# Output of a DFT surrogate for materials that may not exist (not first-principles results)

[ML-r2SCAN with HSE06 band edges] Mo₅Si₃/GaAs (110) interface (remark: this method failed a lab check): n-type barrier height = 0.55 eV